| Formula | Space group | Method | Formation energy per atom [eV atom⁻¹] |
|---|---|---|---|
| U2ReGe10 | P4/mmm | ML-DFT-r2SCAN | -0.12 |
| Sr4Mg5Al2Ir4Au8 | Cmcm | ML-DFT-r2SCAN | -0.63 |
| La8NiZn7C8 | Cm | ML-DFT-HSE06 | -0.28 |
| Ga3TlIn2I6 | P-42m | ML-r²SCAN+rVV10 | -0.39 |